Estimates, from a fitted model

Columns: ML-estimated band gap energy [eV]; ML-estimated enthalpy of formation [eV/atom]
In0.96Ga0.04As: 0.44 -0.29
Zn1.95Mg1.05PN: 1.51 -0.50
SrS0.01Se0.99O4: 4.80 -1.9
Nd3Sb4.92Ir0.08O12: 2.63 -2.4
Sn0.75Pb0.25I2: 2.17 -0.51
Ba0.94Co0.06O: 3.20 -2.8
CsAsRu2O8 [P-3m1]: 1.28 -1.3
Al2 As3 Rb3: 1.54 -0.67
Pr0.6Dy0.4AsO4: 5.15 -2.7
Cs2Sn2.4Ge0.6Sb2S10: 2.27 -0.67
Pb0.84Ba0.16SbO2Br: 2.83 -1.5
Mn3 Nb2 O8: 2.70 -2.5
NaInSn2S6 [R-3m]: 1.98 -0.74
As1 Cs1 Lu2 O7: 5.05 -2.8
GaAs0.99N0.01: 1.31 -0.40
Na4MgGe0.06Si1.94Se6: 2.86 -1.1
Ga2 S6 Sn1 Zr1: 1.84 -1.1
As8 O3 S9 [P-1, #2]: 2.46 -0.40
BaMn1.5Zn0.5Sb2: 0.26 -0.64
In0.9Zn0.1Sb0.9Te0.1: 0.38 -0.17
Li2CdGeS3.75Se0.25: 3.06 -1.0
Ba7 Ge1 N6: 1.23 -0.76
Fe2 O12 Tb1 V3: 1.82 -2.5
NiZr0.08P0.92S3 [C2/m]: 1.59 -0.49
Ca4 O1 P1 Sb1 [I4mm, #107]: 1.62 -1.8
Sr3Er2(AsS4)4: 2.32 -1.1
KNb2AsS10: 1.81 -0.74
B3 Cs1 Mg4 O9: 6.34 -2.9
Ba1 Bi1 O1 Se1: 1.07 -1.7
CaZn5MoGe3N10: 2.59 -0.44
Sn0.98Ge0.02S: 1.13 -0.52
RbAl0.05Te1.95O6: 1.49 -1.4